Surrogate-model predictions

We ran ML-HSE06 on Y substituting for Hf beside Lu at a Hf site in polar orthorhombic HfO2 in Pca21 and found that its complex binding energy for total charge 0 is 0.72 eV.
When the C interstitial and F at a site normally held by C side by side in 4H-SiC in P63mc is calculated with ML-HSE06, the stabilization energy of the pair in F_C(+1) + C_i(-1) → F_C–C_i(0) is 4.67 eV.
We ran ML-estimated HSE06 on Sc at an Al site beside Ge substituting for Al in α-Al2O3 (remark: shallow levels aren't counted) and found that its +1/-1 ionization level above the VBM is 5.53 eV.
When Al on Ga's site next to N on O's site in β-Ga2O3 is calculated with estimated HSE06, the binding energy (positive if they attract) (Al_Ga(0) + N_O(+1) → Al_Ga–N_O(+1)) is -0.15 eV.